Rough figures, taken from calculations and perturbed at random.

The short answer is that the approximate r²SCAN+rVV10 with HSE06 band edges hole barrier from the lower sheet into the upper for 1L-PbFI/1L-TiNBr (remark: this method failed a lab check: barrier for holes) is 0.34 eV.
With exchange and correlation described by approximate r²SCAN+rVV10 with HSE06 band edges, the hole barrier from the lower sheet into the upper for 1L-BiITe/1L-ZrNCl (remark: this method failed a lab check: barrier for holes) is about -1.51 eV.
If approximate r²SCAN (VASP, on a learned potential's structure, cutoff ev: 450, grain ang: 12.5, mesh ang: 32, relaxed ang: 9) is used for the Cu Σ13(510) grain boundary (structure 2) with a vacancy at the tight site, the resulting segregation energy per defect is about -1.78 eV.
The approximate HSE06 result for the transition level below conduction band (+3/+1) of Hf incorporated on the Y sublattice complexed with N incorporated on the O sublattice in bixbyite yttrium oxide is about 4.66 eV.
[approximate r²SCAN+rVV10 with HSE06 band edges] The electron barrier from the lower sheet into the upper for 1L-ZrSSe/1L-ZrSe2 is -0.1 eV.
Going by approximate r²SCAN, the energy relative to the main interface site (in place of Ge, in the interior of Ge) for the GaAs/Ge(110) heterojunction with Be replacing an interfacial Ge atom (1.46×10¹⁴/cm²) should be about 0.2 eV.
The value we adopt for the approximate HSE06 + SOC segregation energy from the bulk of the selenium dopant replacing silicon at site 1 of atomic plane 2 (coordinated by 4 Si) at the interface between silicon and amorphous Pt0.50Si0.50, sample 1 is about -1.8 eV.
Density functional theory with approximate HSE06 puts the energy relative to the main interface site (in place of Si, in the second atomic layer of Si0.5Ge0.5) for Mg in place of Ge or Si at the interface of Si0.5Ge0.5 on Si(111) (1.95×10¹⁴ per cm²) (remark: the alloy is an ordered stand-in) at about 0.0 eV.
As for PbO(100) with a GeSe(100) overlayer, the work of separation with approximate r²SCAN+rVV10 comes out at about 0.38 J/m².
The predicted migration barrier (in all three dimensions) for Sn_i migration in GaSb (gallium antimonide) (charge state +2), using approximate HSE06, is 1.8 eV.
If you need the energy relative to the main interface site (in place of Ge, in the first atomic layer of Ge) for Cl as an interstitial at the interface of Ge on Si(111) (1.95×10¹⁴ per cm²) (remark: another sort of site lies lower), approximate HSE06 gives -0.5 eV.
For Be incorporated on the Al sublattice complexed with an interstitial H atom in AlAs (aluminum arsenide) (remark: Be_Al–H_i(-2) is lower with its parts further apart), approximate HSE06 gives the transition level below conduction band (0/-2) as 0.42 eV.
